| crystal | symmetry | case | functional | remark | result |
|---|---|---|---|---|---|
| Bi$_2$Sn$_4$GaSc$_{12}$Sb$_{11}$ | #160 | - | ML-r²SCAN+rVV10 | - | shear elastic modulus 38.3 GPa |
| O-terminated diamond(110) with a Zr$_2$Ag overlayer | - | - | ML-r2SCAN | - | interfacial energy per unit area (γ$_{int}$) -4.30 J m⁻² |
| Ge(110) with a Ni$_5$Ga$_3$ overlayer | - | - | ML-r²SCAN with HSE06 band edges | this method failed a lab check | E$_c$ − E$_F$ at the interface 0.52 eV |
| CoLaCa | #12 | (111) surface plane | ML-r2SCAN | - | E$_{vac}$ − E$_F$ 2.64 eV |
| amorphous Si90Zr10 oxynitride with 82% N | - | - | ML-r²SCAN with HSE06's shift | a learned potential made the glass; this method failed a lab check | estimated optical band gap E$_g$ from the Tauc plot 3.61 eV |
| Pd$_7$Cu$_2$CrY$_8$ | #25 | (011) surface plane | ML-RPBE | - | DFT (RPBE) adsorption energy for S* -2.88 eV |
| AgPS$_3$ | #12 | carbon-for-phosphorus substitution | an ML model of the study of a defect (r²SCAN+rVV10, against HSE06's band edges) | further charges may be stable | defect formation energy at mid-gap under the most favorable growth conditions 1.28 eV |
| orthorhombic Rb$_2$ZnCl$_4$(001) on rhombohedral ScAlCO(01$\bar{1}$2) | - | - | ML-r²SCAN+rVV10 with HSE06 band edges | - | valence band offset E$_v$(Rb$_2$ZnCl$_4$) − E$_v$(ScAlCO) -5.01 eV |
| Mg$_2$Ba$_2$P$_2$O | #194 | - | ML-r2SCAN | - | optical permittivity ε$_{opt}$ 6.57 |
| a-TiTaNi (atomic ratio Ti:Ta:Ni = 42:34:24) | - | - | ML-r2SCAN | a learned potential made the glass | volumetric mass density 9.98 g cm⁻³ |
| cubic NiAl(111)/hexagonal InN(0001)A Schottky contact | - | - | ML-r²SCAN+rVV10 with HSE06 band edges | this method failed a lab check | E$_c$ − E$_F$ at the interface -0.69 eV |
| amorphous Si73In27 oxynitride with 38% N | - | - | ML-r²SCAN+rVV10 | a learned potential made the glass | volumetric mass density 3.81 g cm⁻³ |
| TaNb3O6 | R-3 | - | ML-r²SCAN+U+rVV10 | - | estimated electronic band gap 0.87 eV |
| non-crystalline SnGeSe (atomic ratio Sn:Ge:Se = 17:27:56) | - | - | ML-r²SCAN with HSE06's shift | a learned potential made the glass; this method failed a lab check | estimated optical band gap E$_g$ from the Tauc plot 1.14 eV |
| ordered Zn$_{0.5}$Cd$_{0.5}$Se | #26 | - | ML-r2SCAN | without LO-TO splitting | maximum zone-center phonon frequency (no LO-TO splitting) 218 cm⁻¹ |
| ZnO(000$\bar{1}$) with a NiB overlayer | - | - | ML-r²SCAN with HSE06 band edges | this method failed a lab check | E$_c$ − E$_F$ at the interface -0.12 eV |
| Ca$_4$LuO$_{10}$B$_3$ | #8 | pair of Ca_Lu and Lu_Ca antisite defects, charge: 0 | ML-r2SCAN | - | swap energy ΔE$_{swap}$ for two nearby atoms 0.48 eV |
| TaSiW6 | P4/mmm | - | ML-r2SCAN | - | plasma frequency ω$_p$ 5.15 eV |
| C$_4$H$_8$ClCuOS | #14 | (031) surface plane | ML-r²SCAN+rVV10 | - | surface formation energy 0.17 J m⁻² |
| non-crystalline B$_{42}$O$_{48.2}$N$_{9.9}$ | - | - | ML-r²SCAN with HSE06's shift | a learned potential made the glass; this method failed a lab check | estimated optical band gap E$_g$ from the Tauc plot 5.95 eV |
| orthorhombic LaRh(010) on tetragonal CuGaTe$_2$(110) | - | - | ML-r²SCAN+rVV10 | this method failed a lab check | work of separation per unit area 1.54 J m⁻² |
| RhGa$_2$TaSe$_4$O$_3$ | #8 | tantalum-on-rhodium antisite | ML-r²SCAN with HSE06 band edges | further charges may be stable | (-/0) charge transition level above the VBM 1.76 eV |
| Sr2PdSn8 | P4/mmm | (112) surface | ML-RPBE | - | DFT (RPBE) adsorption energy for H* 0.30 eV |
| TaN(110)/single-layer PdS$_2$ | - | - | ML-r²SCAN+rVV10 with HSE06 band edges | this method failed a lab check | E$_c$ − E$_F$ at the interface 1.17 eV |
| InAs0.75Sb0.25/AlAs on Zn0.375Cd0.625Se(001) | - | - | ML-HSE06 with spin–orbit coupling | this method failed a lab check | valence band offset E$_v$(InAs$_{0.75}$Sb$_{0.25}$) − E$_v$(AlAs) 0.84 eV |
| non-crystalline Si$_{29.8}$B$_{3.1}$Sr$_{1.4}$O$_{65.7}$ | - | - | ML-r²SCAN with HSE06's shift | a learned potential made the glass; this method failed a lab check | estimated optical band gap E$_g$ from the Tauc plot 7.55 eV |
| CdTe(001) with a PdSn$_4$ overlayer | - | - | ML-r2SCAN | - | interfacial energy per unit area (γ$_{int}$) 0.48 J m⁻² |
| monolayer Sb2Te3 on Ag(110) | - | - | ML-r²SCAN+rVV10 | - | work per unit area to rigidly separate the interface 0.87 J m⁻² |
| Y$_2$Se$_3$ | #71 | (011) surface plane | ML-r²SCAN+rVV10 | - | valence band maximum below the vacuum level 6.03 eV |
| Mg12Zn8Se3S2N10 | Fdd2 | - | ML-r2SCAN | without LO-TO splitting | maximum zone-center phonon frequency (no LO-TO splitting) 638 cm⁻¹ |
| In$_2$Nb$_3$TaCO$_{13}$ | #2 | (001) surface plane, from the bulk band edges | ML-r2SCAN | - | valence band maximum below the vacuum level 6.69 eV |
| Ga$_{0.5625}$In$_{0.4375}$As/Al$_{0.25}$Ga$_{0.75}$As$_{0.875}$P$_{0.125}$ interface, pseudomorphic on InP(001) | - | - | ML-HSE06 with spin–orbit coupling | this method failed a lab check | valence band offset E$_v$(In$_{0.4375}$Ga$_{0.5625}$As) − E$_v$(Al$_{0.25}$Ga$_{0.75}$As$_{0.875}$P$_{0.125}$) 0.00 eV |